# Properties predicted by machine learning for known or invented materials (not first-principles results)

YPd2Cu2Sn (space group Imm2)
functional: ML-DFT (r2SCAN)
remark: probably metallic, and in good metals electrons carry most of the heat
κ_ph,min: 0.73 W/m-K

hexagonal Ca4YAl2Ni2N7 (space group No. 186)
functional: ML-DFT (r2SCAN)
saturation magnetization: 0.01 T